Approximate values: calculated results with some random noise added.

Checked the approximate r2SCAN E_mig along [0 1 0] for diffusion of interstitial Ni in orthorhombic YF3 (Pnma, no. 62, q=0) and got about 0.96 eV.
For vacancy-mediated Ge diffusion on the Ti sublattice in rocksalt TiC (Fm-3m, no. 225) (remark: The search reached its limit of time before it had tried every likely hop, so a lower path is likelier than usual; The C atoms round a vacancy of Ti can bond to each other in many ways, of which a search meets only some), the approximate r2SCAN highest transition-state energy among solute hops is 2.45 eV.
Using approximate r2SCAN, we find that the E_mig along [0 1 0] for diffusion of interstitial Sb in rutile GeO2 (P4_2/mnm, no. 136, q=+5) is about 2.21 eV.
Next is a pair made of an O vacancy and a substitutional Si impurity at the Zr site in monoclinic ZrO2 (P2_1/c, no. 14), where approximate HSE06 puts the metastable donor ionization energy (+/0) at 1.04 eV.
The entry for P in place of As at the interface of In0.5Al0.5As on In0.5Ga0.5As(001) (1.44×10¹⁴ per cm²) records the approximate HSE06 impurity energy difference (In0.5Al0.5As bulk minus In0.5Ga0.5As bulk) as about 0.0 eV.
